# ML estimates for possibly hypothetical materials (not simulated directly)

crystal  space group  theory  result
MgCoS2  I-42d  ML-r2SCAN+rVV10  maximum phonon frequency 389 cm-1
La2Ti3Co4Ge4N2  Immm, no. 71  ML-DFT (r2SCAN)  hyperbolic bandwidth 0.000 eV